Provenance: each value below was estimated by a machine-learned model emulating the named method, and none was calculated or measured. Some random noise has been added.

Using surrogate r2SCAN, we find that the interface segregation energy (referenced to the dopant inside the semiconductor, negative if the best interface site attracts it) for an interstitial Fe atom at the interface of amorphous ErLaO3 on Si(001) (remark: an idealized interface; a learned potential made the glass) is about -1.2 eV.
The surrogate r2SCAN data give the energy of segregation (dopant at the optimal interface site minus dopant in the semiconductor) for Sn occupying one Si site at the interface that Si(110) forms with GdSi (remark: an idealized interface) as -1.0 eV.
At the surrogate r2SCAN level, the dopant segregation energy for interstitial Cr at the interface of Si(001) with an overlayer of HfGe2 (C49) (remark: an idealized interface) is about -1.4 eV.
Modelling the Se-on-Ge substitution at the interface between Y3Si5 and Ge(001) (remark: an idealized interface) with surrogate r2SCAN, one finds that the interface segregation energy (referenced to the dopant inside the semiconductor, negative if the best interface site attracts it) is -3.63 eV.
Within surrogate r2SCAN, the bulk-to-interface segregation energy for an interface between Yb and Si(111) containing the Cu interstitial (remark: an idealized interface) comes to about -1.83 eV.
Modelling Ga substituting for Si placed at the TiB-on-Si(110) interface (remark: an idealized interface) with surrogate r2SCAN, one finds that the best-site segregation energy (interface minus semiconductor interior) is about -0.9 eV.
The predicted segregation energy (dopant energy at the best interface site minus that inside the semiconductor) for an interstitial Pt atom sitting between the Cr film and the Si(111) surface (remark: an idealized interface), using surrogate r2SCAN, is about -3.2 eV.
Checked the surrogate r2SCAN interface segregation energy for interstitial vanadium sitting between the RhTe2 film and the Ge(110) surface (remark: an idealized interface) and got -3.2 eV.
When Sb on the Si sublattice located at the Si(110)/ZrMo2 boundary (remark: an idealized interface) is treated with surrogate r2SCAN, the segregation energy per atom (most stable interface position minus a position inside the semiconductor) is -1.2 eV.
This section concerns C on a host lattice site placed at the IrSi (MnP type)-on-SiGe(110) interface (remark: an idealized interface), whose energy of segregation (dopant at the optimal interface site minus dopant in the semiconductor) in surrogate r2SCAN is -0.8 eV.
We report the surrogate r2SCAN minimum segregation energy (interface minus semiconductor interior, at the most favourable site) for the Ga_Si substitutional defect in the interfacial region of amorphous Al2O3/Si3Ge(001) (remark: an idealized interface; a learned potential made the glass) as about 0.0 eV.
Surrogate r2SCAN puts the segregation energy (minimum dopant energy over interface sites minus its energy within the semiconductor) for the Cr_i defect sitting between the LaGe film and the SiGe(001) surface (remark: an idealized interface) at -1.6 eV.
The short answer is that the surrogate r2SCAN minimum segregation energy (interface minus semiconductor interior, at the most favourable site) for an interstitial W atom at the junction of RhSi and SiGe(001) (remark: an idealized interface) is -2.81 eV.
Our surrogate r2SCAN estimate of the interfacial segregation energy (energy at the preferred interface site, taking the semiconductor interior as zero) for the Bi-on-Ge substitution at the boundary between Ge(111) and a film of MoSi2 (MoSi2 type) (remark: an idealized interface) is about -0.94 eV.
The predicted solute segregation energy (energy with the dopant at its preferred interface site less that with it in the semiconductor) for substitutional Sn at the Ge(001) face beneath a layer of Hf5Si3 (remark: an idealized interface), using surrogate r2SCAN, is -0.5 eV.
For the minimum segregation energy (interface minus semiconductor interior, at the most favourable site) for interstitial Al at the boundary between Ge(001) and a film of Eu (bcc) (remark: an idealized interface), the surrogate r2SCAN value is about -3.49 eV.
Applied to substitutional Ga on the Si site placed at the ErS-on-SiGe(110) interface (remark: an idealized interface), surrogate r2SCAN gives the segregation energy per atom (most stable interface position minus a position inside the semiconductor) as -0.9 eV.
Surrogate r2SCAN puts the segregation energy (best interface site versus semiconductor bulk, negative values favour pile-up) for an interstitial Ni atom at the plane of contact between amorphous La0.6Al0.4O1.5 and Ge(001) (remark: an idealized interface; a learned potential made the glass) at -1.10 eV.
